Within ML-DFT-r2SCAN, MnFe₆SnGe₄ (P3̄m1) is found to have a bulk modulus K of 121 GPa.
Rh(001) on LaAlO3(10−14) (rhombohedral perovskite structure) was studied in ML-r2SCAN+rVV10 with HSE06 band edges, where its Schottky barrier Φ_n equals 2.05 eV.
Within ML-DFT-HSE06, glassy 35Sc₂O₃–32.9TiO₂–24.3TeO₂–7.9Ta₂O₅ (mol%) (remark: a learned potential made the glass) is found to have a predicted E_g including tail states of 4.09 eV.
A (21̄1̄3) slab of Hf₆C (R3̄) was studied in ML-DFT-r2SCAN, where its electron work function equals 3.97 eV.
Within ML-r2SCAN+rVV10, SrHg2As2 (P-3m1) is found to have a bulk modulus K of 54 GPa.
Within ML-r2SCAN+D3, CaTi3S2Cl6F16 (C2/m) is found to have a shear modulus of elasticity of 7.5 GPa.
Within ML-r2SCAN with HSE06's shift, glassy As₃₁S₅₁Te₁₈ (remark: a learned potential made the glass; this method failed a lab check) is found to have a predicted E_Tauc of 1.33 eV.
Within ML-r2SCAN+rVV10, a (101̄1) slab of aluminum monosulfide (AlS) (P6₃/mmc) is found to have a surface energy γ of 0.65 J/m².
C₁₀H₁₄Cl₂RhN₂O₂ (P1̄) was studied in ML-r2SCAN+rVV10, where its formation energy equals -0.28 eV/atom.
Nb₇C₂ (P1̄) was studied in ML-DFT-r2SCAN, where its formation energy equals -0.32 eV/atom.
SnSe₂(0001)/NaCl-type ZnSe(100) was studied in ML-r2SCAN+rVV10 (remark: this method failed a lab check), where its work per unit area to separate the interface into two free surfaces equals 0.34 J/m².
Within an ML model of a dielectric-dependent hybrid + spin-orbit coupling, the interface of Ba₀.₅Sr₀.₅Hf₀.₂₅Ge₀.₇₅O₃ with KTaO₃, pseudomorphic on SrTiO₃(001) (remark: this method failed a lab check) is found to have a CBO (second layer relative to the first layer) of -0.67 eV.